Neural-network predictions (not simulated directly):

* amorphous SiO2/HfO2 with an oxide layer of 75% Lu and 25% B: ML-DFT-r2SCAN (remark: a learned potential made the glass; this method failed a lab check; the HfO2 is largely crystalline) ΔV_th -0.204 V
* amorphous SiO2/HfO2 with an oxide layer of 75% Pm and 25% Mo: ML-DFT-r2SCAN (remark: a learned potential made the glass; this method failed a lab check; the HfO2 is largely crystalline) ΔV_th -0.423 V
* amorphous SiO2/HfO2 with an oxide layer of 50% Al and 50% Ta: ML-DFT-r2SCAN (remark: a learned potential made the glass; this method failed a lab check; the HfO2 is largely crystalline) ΔV_th 0.065 V
* amorphous SiO₂/HfO₂ with a mixed-oxide dipole layer (75% V, 25% Ce): ML-DFT-r2SCAN (remark: a learned potential made the glass; this method failed a lab check; the HfO2 is largely crystalline) ΔV_th -0.356 V